Learned estimates of DFT results (not simulated directly):

ML-DFT (r2SCAN) predicts that F9H3Zn4Zr (R-3m) has an electron effective mass of 0.85 electron masses.

ML-r2SCAN+U gives CaCoLa2O6 (P2_1/c) an electron effective mass of 9.1 electron masses.

ML-DFT (r2SCAN) gives CoH2CP2O6 (C2/m) an electron effective mass of 42 electron masses.

ML-DFT (r2SCAN) predicts that AlYF6 (P-31c) has an electron effective mass of 0.99 electron masses.

ML-DFT (r2SCAN) predicts that BrErFNaO4 (C2/m) has an electron effective mass of 1.89 electron masses.

ML-r2SCAN+rVV10 gives Cl11Cs3Ga2Rb2 (P-1) an electron effective mass of 0.58 electron masses.

ML-DFT (r2SCAN) gives BiLa3O6 (Ibca) an electron effective mass of 1.73 electron masses.

ML-DFT (r2SCAN) predicts that AlCuSbSeTe2 (P6_3mc) has an electron effective mass of 0.43 electron masses.

ML-r2SCAN+U gives BF11Ni2Sr2 (P2_1/m) an electron effective mass of 38 electron masses.

ML-DFT (r2SCAN) predicts that BiSb3Se6 (P-1) has an electron effective mass of 0.37 electron masses.

ML-DFT (r2SCAN) predicts that LaO2 (C2/m) has an electron effective mass of 1.19 electron masses.

ML-DFT (r2SCAN) predicts that Ca3GaN3 (Cmcm) has an electron effective mass of 0.30 electron masses.